Estimates for ideal, clean interfaces

{"formula": "rhombohedral B13C2(0001)/hexagonal SrPd5(0001) interface", "xc": "estimated r²SCAN+rVV10", "ideal work of separation [J/m2]": 4.48}
{"formula": "Pm-3m TaIr3(100) on Cmcm NbB(111)", "xc": "estimated r²SCAN+rVV10", "ideal work of separation [J/m2]": 5.92}
{"formula": "tetragonal FePt(101)/cubic SrHg(100) interface", "xc": "estimated r²SCAN+rVV10", "ideal work of separation [J/m2]": 2.35}
{"formula": "tetragonal Ta5Si3(101)/orthorhombic Ge2ON2(110) interface", "xc": "estimated r²SCAN+rVV10", "remark": "this method failed a lab check: work of separation", "ideal work of separation [J/m2]": 3.44}
{"formula": "tetragonal BaO2(001)/tetragonal SrHBr(001) interface", "xc": "estimated r²SCAN+rVV10", "ideal work of separation [J/m2]": 0.25}
{"formula": "WC-type ZrTe(10-11)/C15 PrMg2(111) interface", "xc": "estimated r²SCAN+rVV10", "ideal work of separation [J/m2]": 1.92}
{"formula": "Ba(110) deposited on V-ended V3Si(111)", "xc": "estimated r²SCAN+rVV10", "remark": "this method has passed no lab check, and failed one on pairs that react", "ideal work of separation [J/m2]": 1.75}
{"formula": "B2 HoRh(110)/hexagonal Ru2B3(10-12) interface", "xc": "estimated r²SCAN+rVV10", "ideal work of separation [J/m2]": 3.92}
{"formula": "cubic AuZn(111)/orthorhombic Nb2B3(111) interface", "xc": "estimated r²SCAN+rVV10", "ideal work of separation [J/m2]": 2.6}
{"formula": "tetragonal Sn(100)/cubic Cs2TeBr6(111) interface", "xc": "estimated r²SCAN+rVV10", "remark": "this method failed a lab check: work of separation", "ideal work of separation [J/m2]": 0.29}
{"formula": "hexagonal Pt2Ge(10-11)/SiO2(001) (I-42d) interface", "xc": "estimated r²SCAN+rVV10", "remark": "this method failed a lab check: work of separation", "ideal work of separation [J/m2]": 1.53}
{"formula": "P4/mmm TiAl(101) on R-3m B13C2(0001)", "xc": "estimated r²SCAN+rVV10", "ideal work of separation [J/m2]": 4.49}
{"formula": "hexagonal Re(0001)/δ-Ni2Si(100) interface", "xc": "estimated r²SCAN+rVV10", "ideal work of separation [J/m2]": 4.39}
{"formula": "fcc Au(111)/orthorhombic Au2O3(010) interface", "xc": "estimated r²SCAN+rVV10", "remark": "this method failed a lab check: work of separation", "ideal work of separation [J/m2]": 1.93}
{"formula": "AlB2-type YSi2(10-11)/fcc Al(110) interface", "xc": "estimated r²SCAN+rVV10", "ideal work of separation [J/m2]": 1.5}
{"formula": "cubic Ca(111)/orthorhombic AgCuS(100) interface", "xc": "estimated r²SCAN+rVV10", "remark": "this method failed a lab check: work of separation", "ideal work of separation [J/m2]": 2.21}
{"formula": "P4/mbm Nb3B2(110) on P-3m1 HfTe2(0001)", "xc": "estimated r²SCAN+rVV10", "ideal work of separation [J/m2]": 1.74}
{"formula": "sillenite Bi12GeO20(110)/cubic RbI(110) interface", "xc": "estimated r²SCAN+rVV10", "ideal work of separation [J/m2]": 0.54}
{"formula": "Im-3m Ta(110) on Fd-3m ZnAl2S4(110)", "xc": "estimated r²SCAN+rVV10", "remark": "this method failed a lab check: work of separation", "ideal work of separation [J/m2]": 2.18}
{"formula": "orthorhombic Zr2Se(010)/cubic CoSi2(111) interface", "xc": "estimated r²SCAN+rVV10", "ideal work of separation [J/m2]": 3.36}
{"formula": "Ima2 Ca2Al2O5(010) on Fm-3m SrO(100)", "xc": "estimated r²SCAN+rVV10", "ideal work of separation [J/m2]": 1.06}
{"formula": "hexagonal Tm(0001)/MoSi2-type TaNi2(001) interface", "xc": "estimated r²SCAN+rVV10", "ideal work of separation [J/m2]": 4.1}
{"formula": "tetragonal Ta2Si(101)/rhombohedral RbTbS2(10-14) interface", "xc": "estimated r²SCAN+rVV10", "remark": "this method failed a lab check: work of separation", "ideal work of separation [J/m2]": 1.39}
{"formula": "fcc Pd(111)/tetragonal Mo5Si3(110) interface", "xc": "estimated r²SCAN+rVV10", "ideal work of separation [J/m2]": 4.72}
{"formula": "La(001) deposited on Ta-ended tungsten carbide-type TaN(10−11)", "xc": "estimated r²SCAN+rVV10", "remark": "this method has passed no lab check, and failed one on pairs that react", "ideal work of separation [J/m2]": 2.77}
{"formula": "MAX-phase Ti2AlN(0001)/orthorhombic LiC(011) interface", "xc": "estimated r²SCAN+rVV10", "remark": "this method failed a lab check: work of separation", "ideal work of separation [J/m2]": 2.53}
{"formula": "P42/mnm MnF2(110) on Fm-3m Na2Se(110)", "xc": "estimated r²SCAN+rVV10", "ideal work of separation [J/m2]": 0.88}
{"formula": "tetragonal MoSi2(101)/cementite-type Cr3C(010) interface", "xc": "estimated r²SCAN+rVV10", "ideal work of separation [J/m2]": 5.4}
{"formula": "Fe(110) deposited on Ta2O5(111)", "xc": "estimated r²SCAN+rVV10", "remark": "this method failed a lab check: a work of adhesion's change between two substrates", "ideal work of separation [J/m2]": 1.55}
{"formula": "hexagonal Pm(0001)/hexagonal TaB2(0001) interface", "xc": "estimated r²SCAN+rVV10", "ideal work of separation [J/m2]": 3.83}
{"formula": "fcc Au(100)/trigonal SrZn2P2(10-11) interface", "xc": "estimated r²SCAN+rVV10", "remark": "this method failed a lab check: work of separation", "ideal work of separation [J/m2]": 1.25}
{"formula": "I4/mmm Ca4P2O(001) on Pm-3m TlBr(100)", "xc": "estimated r²SCAN+rVV10", "ideal work of separation [J/m2]": 0.46}